Surrogate-model predictions

compound	theory	remark	ideal work of separation [J/m²]
tetragonal InBi(001)/cubic MgTe2(100)	surrogate r²SCAN+rVV10	this method failed a lab check: work of separation	0.45
monoclinic Sr2Ru3O10(10-1)/monoclinic ZrSe3(001)	surrogate r²SCAN+rVV10	this method failed a lab check: work of separation	0.44